Predictions of a model fitted to DFT:

ML-r2SCAN predicts that InO$_{8}$V$_{2}$Y (I$\bar{4}$m2) has an isotope-pure κ$_{ph}$ at T = 300 K, averaged over directions (BTE, r2SCAN) of 4 W/mK.

ML-HSE06+SOC gives the Ge$_{0.59375}$Si$_{0.40625}$/Ge$_{0.28125}$Si$_{0.71875}$ interface grown on Si$_{0.75}$Ge$_{0.25}$(110) (remark: this method failed a lab check) a conduction band lineup (Si$_{0.71875}$Ge$_{0.28125}$ measured from Si$_{0.40625}$Ge$_{0.59375}$) of -0.1 eV.

ML-r2SCAN predicts that a neutral vacancy on the oxygen sublattice in sodium gallate (R$\bar{3}$m) (under oxygen-rich conditions) has a defect formation enthalpy ΔH$_{f}$ of 5.8 eV.

ML-r2SCAN+rVV10 gives a chromium monoboride (010)/YCuO$_{2}$(11$\bar{2}$0) junction (remark: this method failed a lab check) a work per unit area to separate the interface into two free surfaces of 2.0 J/m2.

ML-r2SCAN with HSE06's shift gives Ba$_{37.7}$B$_{13.3}$O$_{31.9}$N$_{17.2}$ glass (remark: a learned potential made the glass; this method failed a lab check) a predicted Tauc gap of 2.9 eV.

an ML model of the study of adsorption in HSE06+D4 (starting from r2SCAN's structures) predicts that the (114) facet of As$_{2}$CsPd$_{2}$ (I4/mmm) has a S* adsorption energy ΔE$_{ads}$ (hybrid DFT, HSE06+D4) of -0.9 eV.

ML-r2SCAN predicts that the (151) facet of CaCo$_{2}$La (Amm2) has a vacuum work function of 2.7 eV.

ML-r2SCAN gives Gd$_{2}$Se$_{4}$Sn (I$\bar{4}$2d) a bulk elastic modulus of 57 GPa.

ML-r2SCAN+rVV10 predicts that the (101) facet of Al$_{2}$AsSb (I$\bar{4}$2d) (from the bulk band edges) has an IP of 5.2 eV.

ML-HSE06 predicts that interstitial N in Be2PaN3 (Cmc21) (remark: further charges may be stable) has an ε(+1/0) − E$_{v}$ of 0.9 eV.

ML-r2SCAN+rVV10 with HSE06 band edges gives F-43m ZnSe(100) on Imma MgB7(010) a valence band lineup (ZnSe measured from MgB$_{7}$) of -0.5 eV.

ML-HSE06 on a learned potential's paths gives interstitial potassium (K$_{\mathrm{i}}$) diffusion in BaCaK$_{2}$Sb$_{2}$ (Pmc2$_{1}$) (ion charge: 3, path: the easiest) a diffusion barrier of 0.3 eV.